Neural-network predictions:

1. PdGa in contact with AlGaAs2(001): ML-r2SCAN with HSE06 band edges (remark: this method failed a lab check) Schottky barrier to the conduction band 1.03 eV
2. amorphous As54Te40Se6: ML-r2SCAN+rVV10 (remark: a learned potential made the glass) per-atom formation energy 0.11 eV per atom
3. LaSi in contact with AlGaSb2(001): ML-r²SCAN areal energy density of the interface -0.36 J/m2
4. indium calcium oxide In2Ca2O5 (space group No. 164): ML-r2SCAN+rVV10 estimated E_gap 1.70 eV
5. Ag2HgGeSe2S2 (space group No. 7), temperature: 300: ML-r²SCAN direction-averaged phonon thermal conductivity of the isotopically pure crystal at room temperature from the Boltzmann transport equation with r2SCAN 0.274 W/m·K
6. a-Ta0.8Zr0.2O2.4 in contact with Si: ML-r2SCAN with hybrid band edges (remark: a learned potential made the glass; this method failed a lab check) electron barrier height 0.70 eV
7. LaGaO3 (space group Pnma): ML-r2SCAN, quasi-harmonic to first order mean linear thermal expansion coefficient at room temperature from r2SCAN 8.9 10⁻⁶/K
8. trigonal GeO2(10-10) with a cubic Ar(110) overlayer: ML-r2SCAN+rVV10 (remark: this method failed a lab check) work of separation 0.12 J/m2
9. calcium iridium arsenide CaIr2As2 (space group No. 154), (10-11) face, from the bulk band edges: ML-r²SCAN E_vac − E_VBM 4.42 eV
10. YAsO3 (space group No. 15), neutral oxygen monovacancy, in the oxygen-rich limit: ML-r²SCAN E_f 4.05 eV
11. In0.6875Al0.3125P/Cd0.625Mg0.375S0.6875Se0.3125 heterojunction (substrate: In0.625Al0.375As(001)): ML-HSE06 + spin-orbit coupling (remark: this method failed a lab check) CBM of the second layer relative to the first layer -0.32 eV
12. GaAs0.75Sb0.25/In0.8125Al0.1875As0.875P0.125 heterojunction (substrate: InP(001)): ML-HSE06 + spin-orbit coupling (remark: this method failed a lab check) CBM of the second layer relative to the first layer -0.12 eV
13. lanthanum bismuth sulfide La5BiS4 (space group No. 139): ML-r2SCAN+rVV10 heat of formation -2.19 eV per atom
14. barium antimonide BaSb8 (space group No. 2), (1-10) face, from the bulk band edges: ML-r²SCAN E_vac − E_VBM 4.13 eV
15. monolayer MoS2 on In(101): ML-r2SCAN+rVV10 with HSE06 band edges (remark: this method failed a lab check) Schottky barrier to the conduction band 0.24 eV
16. Cs5VCr2I5Cl9 (space group No. 42): ML-HSE06 estimated E_gap 1.93 eV
17. Sb(0001)–single-layer GaTe interface: ML-r2SCAN+rVV10 unrelaxed work of separation W_sep 0.21 J/m2
18. Ge0.96875Sn0.03125/MgS0.625Se0.125Te0.25 heterojunction (substrate: GaAs(110)): ML-HSE06 + spin-orbit coupling (remark: this method failed a lab check) CBM of the second layer relative to the first layer 0.42 eV
19. HfTl2Sb18Te6Ru7 (space group No. 146): ML-r²SCAN static ε_r 46.3
20. MoO2(010) covered by NiAl(110): ML-r2SCAN+rVV10 (remark: this method failed a lab check) work of separation 1.53 J/m2
21. CaPuF6·3H2O (space group No. 15): ML-r2SCAN+U estimated E_gap 2.20 eV
22. sodium magnesium boride NaMgB8 (space group No. 65): ML-r²SCAN shear elastic modulus 108 GPa
23. Fe3V(PO4)4 (space group No. 6), (110) face, from the bulk band edges: ML-r2SCAN+U E_vac − E_VBM 7.63 eV
24. Zr15TaTiFe10Au3 (space group No. 140), (112) face: an ML model of the study of adsorption in HSE06 (starting from r2SCAN's structures) O adsorption energy (HSE06) -2.96 eV
25. scandium orthoborate (space group No. 62): an ML model of an optimally tuned hybrid estimated E_gap 7.54 eV
26. barium gadolinium zinc oxide Ba5Gd8Zn4O21 (space group No. 87), (101) face, from the bulk band edges: ML-HSE06 E_vac − E_VBM 5.25 eV
27. yttrium silver telluride YAgTe2 (space group No. 156): ML-r²SCAN high-frequency dielectric constant ε_∞ (r2SCAN) 8.7
28. tetragonal CdSnP2(100) with a tetragonal BiOI(001) overlayer: ML-r2SCAN+rVV10 (remark: this method failed a lab check) work of separation 0.22 J/m2
29. BiSb3TeAs3 (space group No. 6): ML-r2SCAN+rVV10 heat of formation 0.02 eV per atom
30. CdSe/Hg0.5625Zn0.4375Te on InSb(110): ML-HSE06 + spin-orbit coupling (remark: this method failed a lab check) VBM of the first layer relative to the second layer -0.79 eV
31. ordered In0.5Al0.5P (space group No. 115), migration of the aluminum interstitial, ion charge: 3, path: the easiest: ML-r2SCAN on a learned potential's paths activation energy for migration 1.60 eV
32. amorphous Ga55Si40La5 oxide: ML-r2SCAN+rVV10 (remark: a learned potential made the glass) tensile modulus 79 GPa